Machine-learning estimates for possibly hypothetical materials

ML-r²SCAN run on YSc3(BO3)4 (space group P-1) finished: ΔHf = -3.31 eV per atom
ML-r²SCAN run on Ca2Ga4Ag2Pd3Au (space group I-4m2, No. 119) finished: ΔHf = -0.54 eV per atom
ML-r²SCAN run on MgHf3Ni8 (space group R3m, No. 160) finished: ΔHf = -0.42 eV per atom
ML-r²SCAN run on Nb3Pd2 (space group I4/mmm, No. 139) finished: ΔHf = -0.24 eV per atom